Properties predicted by machine learning for materials that may not exist

According to ML-r2SCAN+rVV10, HfCu3Br6 [R-3m] has a hole mass of 4.6 m_e.

At the ML-r2SCAN level, MgSeO3 [Pnma] shows a hole mass of 2.36 m_e.

At the ML-r2SCAN+U level, rhombohedral Cr5 Ni6 O30 Sb3 Sc3 [R3] shows a hole mass of 8.8 m_e.

At the ML-r2SCAN+rVV10 level, monoclinic Cl12 H1 Na1 Tl6 [P21/m] shows a hole mass of 2.69 m_e.

According to ML-r2SCAN+rVV10, TlPuBr4 [C2/m] has a hole mass of 13.5 m_e.

At the ML-r2SCAN+rVV10 level, tetragonal Cu1 H24 K1 O12 P4 Se16 [I4/m] shows a hole mass of 6.6 m_e.

At the ML-r2SCAN level, MnSc2HfS6 [R3] shows a hole mass of 3.22 m_e.

According to ML-r2SCAN, monoclinic O1 Se2 Y2 [C2/m] has a hole mass of 0.88 m_e.